Surrogate-model predictions

The complex formed by substitutional strontium on the hafnium site and fluorine in an interstitial position in ferroelectric orthorhombic hafnium(IV) oxide was studied in ML-estimated HSE, where its association energy for (Sr_Hf–F_i)^0 from Sr_Hf^0 + F_i^0 (positive means attraction) equals 1.5 eV.
The complex formed by fluorine in an interstitial position and a native oxygen interstitial in bixbyite diindium trioxide was studied in ML-predicted HSE, where its association energy for (F_i–O_i)^-1 from F_i^-1 + O_i^0 (positive means attraction) equals 0.24 eV.